According to ML-r²SCAN+rVV10, cubic TiW(100) [bcc (100)] deposited on cubic InP(110) (remark: this method failed a lab check) has a work of separation (WoS) of 2.93 J/m².

According to ML-r²SCAN, a neutral Ti vacancy in Mg2TiSiN4 (space group Pmn21) (Ti-rich) has an E_f of 11.04 eV.

At the ML-r²SCAN+U level, double perovskite Sm2MgTiO6 shows a static relative permittivity of 23.4.

According to ML-r²SCAN, Hf3Mg2Sc3Ti2Ni10 (space group P-4m2) has an elastic shear modulus of 51 GPa.

According to ML-HSE06 + SOC, In0.1875Al0.625Ga0.1875N/GaN, strained to Al0.1875Ga0.8125N (0001) (remark: this method failed a lab check) has a VBO (first layer relative to the second layer) of -0.22 eV.

At the ML-HSE level, cubic CaCu3Ga2Ta2O12 (space group Pn-3) shows a predicted electronic band gap of 3.92 eV.

At the ML-r²SCAN level, cubic Ce12Ni6Ge (space group Im-3) shows a resistivity ρ at 300 K of 240 micro-ohm cm.

At the ML-r²SCAN+rVV10 level, orthorhombic CaHf2S3O6 (space group Pca21) shows a K0 of 94 GPa.

According to ML-r²SCAN+rVV10, monoclinic BiSbSe3 (space group P21/c) (temperature: 300) has an isotopically pure average lattice thermal conductivity at 300 K (r2SCAN, BTE) of 0.79 W/mK.

According to ML-r²SCAN and r²SCAN+rVV10, Mg3Al14O24 (space group Cm) has a static relative permittivity of 8.3.

According to ML-r²SCAN+rVV10 with HSE06 band edges, rhombohedral RbHoSe2(10-11) covered by tetragonal Mg2NF(001) (remark: 4f levels left out) has a VBO (film relative to the substrate) of 0.74 eV.

At the ML-r²SCAN with HSE06 band edges level, an YPt2 contact on AlAs(001) (remark: this method failed a lab check) shows an n-type SBH of 0.64 eV.

At the ML-r²SCAN level, monoclinic Y2NiSn4PdPt3Au5 (space group Cm) shows an elastic shear modulus of 30.7 GPa.

According to ML-r²SCAN, the (331) surface of Ho2PAg (space group Fm-3m) has an E_surf of 1.04 J/m².

At the ML model of a learned potential level, non-crystalline La0.52Si0.48OxNy (N/(N+O) = 0.27) shows a density of 4.90 g/cm^3.

At the ML-r²SCAN+rVV10 level, the (100) face of monoclinic ZnIn2As5Se2S5 (space group C2) shows an ionization potential (IP) of 5.41 eV.